PtBi2–Cd2SeTe (001) interface by ML-r2SCAN => interfacial energy σ 0.61 J m⁻²